ML-r²SCAN gives BaSrAl₂Ge₃ (P4̄m2) a bulk modulus B of 51 GPa.
ML-r2SCAN+U gives LiFe₈Ag₃O₁₂ (P1) a bulk modulus B of 135 GPa.
ML-r²SCAN gives Zr₈RhPd₃ (P4/mmm) a bulk modulus B of 133 GPa.
ML-r²SCAN predicts that Ba₁₂Rh₆Bi (Im3̄) has a bulk modulus B of 23 GPa.
ML-r²SCAN gives ordered Zr₀.₂Ti₀.₈V (P4/mmm) a bulk modulus B of 106 GPa.
ML-r²SCAN predicts that GaAl₂BO₆ (R3) has a bulk modulus B of 238 GPa.
ML-r²SCAN predicts that ZrAl2 (Fd-3m) has a bulk modulus B of 120 GPa.
ML-r²SCAN gives AlCuZnBi₂ (P3m1) a bulk modulus B of 53 GPa.